Estimates, from a fitted model

compound | ML-estimated modulus of compression [GPa]
Ir0.95Ru0.05: 349
Ru3Al: 247
TiN2 (titanium dinitride): 306
BaCs6O4: 21.7
CeC (cerium monocarbide): 88
Te2O5F2: 45.1
LuCrAu2: 121
ScF2 (scandium(II) fluoride): 87
Ga2N: 102
CsZnP: 34.1
Ba(FeC)2: 83
GdTmO3: 151
Rb0.93Mo2.85Cd0.15Se3: 29.6
LaMn0.9Ga0.1O3: 137
Fe0.17ZrSe1.6S0.4: 47.3
Ti3Pb2: 94